# Properties predicted by machine learning for real and hypothetical materials (not first-principles results)

| Compound | Method | Remark | Result |
|---|---|---|---|
| junction between β-(Al0.125Ga0.875)2O3 and β-Al0.75In0.5Ga0.75O3, pseudomorphic on β-Al0.5Ga1.5O3(010) | an ML model of a dielectric-dependent hybrid + spin-orbit coupling | this method failed a lab check | CBO (β-Al0.75In0.5Ga0.75O3 relative to β-Al0.25Ga1.75O3) -0.4 eV |
| junction between CaZr0.75Sn0.25O3 and LaAl0.5In0.5O3, pseudomorphic on LSAT(001) | an ML model of a dielectric-dependent hybrid + spin-orbit coupling | this method failed a lab check | CBO (LaAl0.5In0.5O3 relative to CaZr0.75Sn0.25O3) 0.3 eV |
| junction between SrSnO3 and Sr0.5Pb0.5Zr0.25Ti0.75O3, pseudomorphic on NdGaO3(001) | an ML model of a dielectric-dependent hybrid + spin-orbit coupling | this method failed a lab check | CBO (Sr0.5Pb0.5Zr0.25Ti0.75O3 relative to SrSnO3) -0.4 eV |
| junction between Y0.5Bi0.5ScO3 and BaSn0.25Ti0.75O3, pseudomorphic on KTa0.5Nb0.5O3(001) | an ML model of a dielectric-dependent hybrid + spin-orbit coupling | this method failed a lab check | CBO (BaSn0.25Ti0.75O3 relative to Y0.5Bi0.5ScO3) -1.7 eV |